Crystal, Symmetry, System, Method, Remark, Result
a-Si0.37P0.36Al0.27O2.04, -, -, ML-r²SCAN with HSE06's shift, a learned potential made the glass; this method failed a lab check, predicted Tauc gap energy E_T 7.33 eV
amorphous Ti57Ca43 oxide, -, -, ML-r2SCAN, a learned potential made the glass, static relative permittivity 19.8
LiCuMg11Hg15Te27, R3m, -, ML-r2SCAN, -, ΔE_f -0.55 eV atom⁻¹
B2O3(10-11), R-3c, from the bulk band edges, ML-HSE06, -, ionization energy 9.86 eV
InGaO3(0001) [P6_3/mmc] grown on As2S3(010) [P2_1/c], -, -, ML-r²SCAN+rVV10 with HSE06 band edges, -, valence band offset of InGaO3 with respect to As2S3 -2.04 eV
LaGaO3(110) [Pnma] grown on NaTlO2(10-14) [R-3m], -, -, ML-r²SCAN+rVV10 with HSE06 band edges, -, valence band offset of LaGaO3 with respect to NaTlO2 -0.32 eV
ThGeO, Cmcm, -, ML-r2SCAN, -, modulus of rigidity 62 GPa
LaAu3Zn2, Cmcm, -, ML-r2SCAN, -, bulk modulus B_0 98 GPa
PbSnO3/SrHf0.5Ti0.5O3 on KTa0.75Nb0.25O3(001), -, -, an ML model of a dielectric-dependent hybrid + SOC, this method failed a lab check, valence band offset of PbSnO3 with respect to SrHf0.5Ti0.5O3 0.70 eV
a-In0.46S0.34Ge0.2, -, -, ML-r²SCAN with HSE06's shift, a learned potential made the glass; this method failed a lab check, predicted Tauc gap energy E_T 0.42 eV
ThGa4C4(130), I4/m, -, ML-r²SCAN+rVV10, -, ionization energy 4.12 eV
Pd3Tc/Al2O3, -, -, ML-r2SCAN, a learned potential made the glass, work of adhesion W_ad for rigid separation 1.11 J m-2